V8N(100) [P42/mnm]/sodium bismuthate (0001) [R-3] interface
functional: ML-r2SCAN+rVV10 with HSE06 band edges
remark: this method failed a lab check
electron barrier: -0.61 eV

cobalt disilicide (111) [Fm-3m]/MgB9N(0001) [R-3m] interface
functional: ML-r2SCAN+rVV10 with HSE06 band edges
remark: this method failed a lab check
electron barrier: 1.05 eV

Nb3Pt(100) [Pm-3n]/yttrium disilicate (110) [C2/m] interface
functional: ML-r2SCAN+rVV10 with HSE06 band edges
remark: this method failed a lab check
electron barrier: 1.80 eV

molybdenum phosphide (10-10) [P-6m2]/BaCu2Se2(100) [Pnma] interface
functional: ML-r2SCAN+rVV10 with HSE06 band edges
remark: this method failed a lab check
electron barrier: 1.02 eV

Cu3Al(001) [Pmmn]/calcium oxide (100) [Fm-3m] interface
functional: ML-r2SCAN+rVV10 with HSE06 band edges
remark: this method failed a lab check
electron barrier: 2.19 eV

neodymium(0001) [P63/mmc]/beryllium silicon nitride (100) [Pna21] interface
functional: ML-r2SCAN+rVV10 with HSE06 band edges
remark: this method failed a lab check; 4f levels left out
electron barrier: 3.20 eV

tantalum(111) [Im-3m]/barium hydride chloride (001) [P4/nmm] interface
functional: ML-r2SCAN+rVV10 with HSE06 band edges
remark: this method failed a lab check
electron barrier: 0.96 eV

gold(111) [Fm-3m]/HgCdO2(010) [C2/m] interface
functional: ML-r2SCAN+rVV10 with HSE06 band edges
remark: this method failed a lab check
electron barrier: 0.42 eV

Zr2InN(0001) [P63/mmc]/silicon(100) [Fd-3m] interface
functional: ML-r2SCAN+rVV10 with HSE06 band edges
remark: this method failed a lab check
electron barrier: 0.43 eV

MgPd(100) [Pm-3m]/beryllium carbide (111) [Fm-3m] interface
functional: ML-r2SCAN+rVV10 with HSE06 band edges
remark: this method failed a lab check
electron barrier: 1.25 eV

IrGe(001) [Pnma]/calcium telluride (100) [Fm-3m] interface
functional: ML-r2SCAN+rVV10 with HSE06 band edges
remark: this method failed a lab check
electron barrier: 1.09 eV

ditantalum nitride (0001) [P-31m]/CaMg2Sb2(0001) [P-3m1] interface
functional: ML-r2SCAN+rVV10 with HSE06 band edges
remark: this method failed a lab check
electron barrier: 0.20 eV

Fm-3m Co2FeGa(111) on F-43m ScAuSn(110)
functional: ML-r2SCAN+rVV10 with HSE06 band edges
remark: this method failed a lab check
electron barrier: 0.24 eV

ruthenium(10-10) [P63/mmc]/yttrium orthovanadate (100) [I41/amd] interface
functional: ML-r2SCAN+rVV10 with HSE06 band edges
remark: this method failed a lab check
electron barrier: 0.51 eV

cobalt monosilicide (110) [P213]/Mg2NF(001) [I41/amd] interface
functional: ML-r2SCAN+rVV10 with HSE06 band edges
remark: this method failed a lab check
electron barrier: 1.56 eV

hafnium(10-10) [P63/mmc]/boron arsenide (110) [F-43m] interface, lattice match 3
functional: ML-r2SCAN+rVV10 with HSE06 band edges
remark: this method failed a lab check
electron barrier: 1.07 eV

aluminum(111) [Fm-3m]/barium stannate (110) [Pm-3m] interface, lattice match 2
functional: ML-r2SCAN+rVV10 with HSE06 band edges
remark: this method failed a lab check
electron barrier: -0.61 eV

tantalum disilicide (0001) [P6422]/PbTi3O7(001) [P21/m] interface
functional: ML-r2SCAN+rVV10 with HSE06 band edges
remark: this method failed a lab check
electron barrier: 0.74 eV

P63/mmc Zr3Al3C5(0001) on I-42d AgGaS2(101)
functional: ML-r2SCAN+rVV10 with HSE06 band edges
remark: this method failed a lab check
electron barrier: 0.71 eV

Fm-3m TiC(100) on P4mm BaTiO3(100)
functional: ML-r2SCAN+rVV10 with HSE06 band edges
remark: this method failed a lab check
electron barrier: 0.56 eV

YNi2(110) [Fd-3m]/silver aluminum sulfide (110) [I-42d] interface
functional: ML-r2SCAN+rVV10 with HSE06 band edges
remark: this method failed a lab check
electron barrier: 1.09 eV

lanthanum bismuthide (100) [Fm-3m]/Ca2PI(10-14) [R-3m] interface
functional: ML-r2SCAN+rVV10 with HSE06 band edges
remark: this method failed a lab check
electron barrier: 0.99 eV

P63/mmc Ti2AlN(0001) on P-4m2 Si3Ge(110) [diamond structure (100)]
functional: ML-r2SCAN+rVV10 with HSE06 band edges
remark: this method failed a lab check
electron barrier: 0.35 eV

Pd3Sn(100) [Pm-3m]/YCuO2(11-20) [P63/mmc] interface
functional: ML-r2SCAN+rVV10 with HSE06 band edges
remark: this method failed a lab check
electron barrier: 2.48 eV

V8N(100) [P42/mnm]/hafnium oxide (10-1) [P21/c] interface
functional: ML-r2SCAN+rVV10 with HSE06 band edges
remark: this method failed a lab check
electron barrier: 1.34 eV

P63/mmc TaS2(0001) on R-3c AlF3(11-20)
functional: ML-r2SCAN+rVV10 with HSE06 band edges
remark: this method failed a lab check
electron barrier: 2.88 eV

tantalum(100) [Im-3m]/potassium triselenide (010) [Cmc21] interface
functional: ML-r2SCAN+rVV10 with HSE06 band edges
remark: this method failed a lab check
electron barrier: 0.34 eV

AuSn4(010) [Ccce]/calcium titanium silicate (100) [P21/c] interface
functional: ML-r2SCAN+rVV10 with HSE06 band edges
remark: this method failed a lab check
electron barrier: 0.49 eV

aluminum(110) [Fm-3m]/Cu2CdSnTe4(001) [I-42m] interface
functional: ML-r2SCAN+rVV10 with HSE06 band edges
remark: this method failed a lab check
electron barrier: 0.10 eV

TaMoN(001) [P4/nmm]/germanium selenide (001) [Pnma] interface, lattice match 3
functional: ML-r2SCAN+rVV10 with HSE06 band edges
remark: this method failed a lab check
electron barrier: 0.54 eV

I4/mmm In(001) on R-3 CaSnO3(0001)
functional: ML-r2SCAN+rVV10 with HSE06 band edges
remark: this method failed a lab check
electron barrier: 0.88 eV

palladium(100) [Fm-3m]/ScAlN2(100) [Pmc21] [wurtzite (11-20)] interface
functional: ML-r2SCAN+rVV10 with HSE06 band edges
remark: this method failed a lab check
electron barrier: 2.61 eV